# Learned estimates of DFT results for materials that may not exist (not simulated directly)

ML-r²SCAN gives Hf₅Bi₂H₄ [Pban] a G of 34.8 GPa. ML-r²SCAN gives Mg₄ScTa₂Ni₁₃ [P1] a G of 70 GPa.